Calculated results with some random noise added

| formula | space group | system | functional | remark | result |
|---|---|---|---|---|---|
| monoclinic HfO2 | P21/c | Ca on Hf's site next to F on O's site | approximate DFT-HSE06 | the host may rearrange around Ca_Hf(0) | pair binding energy (neutral pair from neutral constituents, energy released on pairing) 5.43 eV |
| tetragonal zirconium(IV) silicate (ZrSiO4) | I41/amd, No. 141 | F–F complex (F_O–F_O) | approximate DFT-HSE06 | - | pair binding energy (E_F at midgap, energy released on pairing) -0.04 eV |
| tetragonal hafnium(IV) silicate (HfSiO4) | I41/amd, No. 141 | F–La complex (F_O–La_Hf) | approximate DFT-HSE06 | - | pair binding energy (neutral pair from neutral constituents, energy released on pairing) 6.9 eV |
| β-trisilicon tetranitride | - | B–P complex (B_Si–P_Si) | approximate DFT-HSE06 | - | pair binding energy (neutral pair from neutral constituents, energy released on pairing) 3.95 eV |
| CuAu-I ordered InGaAs2 | P-4m2 | Si on Ga's site next to a vacancy of As, an ordered alloy | approximate DFT-HSE06 | - | pair binding energy (Si_Ga⁺¹ + V_As⁺¹ + 2 e⁻ -> (Si_Ga–V_As)⁰, energy released on pairing) -0.06 eV |
| corundum (aluminum(III) oxide) | - | Si–vacancy complex (Si_Al–V_O) | approximate DFT-HSE06 | Si_Al–v_O can rearrange into a lower defect | pair binding energy (Si_Al⁺¹ + V_O⁺² -> (Si_Al–V_O)⁺³, energy released on pairing) -1.37 eV |
| elemental silicon (Si) | - | S–vacancy pair (S_Si–V_Si) | approximate DFT-HSE06 | - | pair binding energy (neutral pair from neutral constituents, energy released on pairing) 3.38 eV |
| wurtzite BeO | P63mc | Li on Be's site next to a vacancy of O | approximate DFT-HSE06 | - | pair binding energy (neutral pair from neutral constituents, energy released on pairing) 4.42 eV |